However they are worded, all statements below give machine-learned estimates of the named method's results, not calculations or measurements. Some random noise has been added.

Using ML-predicted HSE06, we find that the pairing energy (isolated neutral defects minus neutral pair, positive if bound) for a defect pair in SiGe (F-43m) with Sb substituting for Si next to the Mn-on-Ge substitution is about 1.79 eV.
The predicted total association energy (energy released when the vacancy and all dopants come together, all species neutral) for a vacancy with one Mg and two Ga on neighbouring lattice sites in germanium, using ML-predicted HSE06, is 3.0 eV.
Within ML-predicted HSE06, the defect-pair binding energy (all species neutral, positive for attraction) for Ta substituting for Ge immediately neighbouring the Se-on-Ge substitution in Ge comes to about 1.53 eV.
ML-predicted HSE06 pair dissociation energy (energy needed to split the neutral pair into isolated neutral defects) for SiGe, ordered as zinc blende (the real alloy is random) with an extra Co atom between lattice sites sitting right next to N substituting for Ge: 1.8 eV.
For reference, the ML-predicted HSE06 neutral-pair binding energy (positive when the pair is more stable than its separate neutral parts) for the Na interstitial immediately neighbouring the Hf_Si substitutional defect in silicon is 1.1 eV.
Estimated binding energy (cost of moving the two defects far apart, all species neutral) for Cu on a host lattice site immediately neighbouring the Sn_Ge substitutional defect in Ge (ML-predicted HSE06): about 0.3 eV.
Within ML-predicted HSE06, the binding energy (separated minus paired, all defects neutral) for an interstitial S atom directly beside an interstitial H atom in SiGe, ordered as zinc blende (the real alloy is random) comes to 1.0 eV.
The value we adopt for the ML-predicted HSE06 overall binding energy of the AlSbV complex in Ge (remark: all defects neutral) is 2.3 eV.
Within the ML-predicted HSE06 approximation, the sequential binding energy (energy with which the preformed neutral cluster holds one further neutral interstitial) for one C atom in an interstitial position added to a cluster of one Zn substituted next to a vacancy in Si takes the value 5.4 eV.
The predicted pair dissociation energy (energy needed to split the neutral pair into isolated neutral defects) for Hf at an interstitial site with a single Li interstitial as its nearest neighbour in germanium, using ML-predicted HSE06, is 0.5 eV.
Turning to the Fe_i defect trapped by the GeV complex in silicon, the ML-predicted HSE06 interstitial binding energy (relative to the existing neutral cluster and a distant neutral interstitial, positive if bound) amounts to about 4.1 eV.
